Q: What does ML-r²SCAN give for the (041) surface of Zr2RhCoSi3 in Cmcm?
A: The work function is 4.0 eV.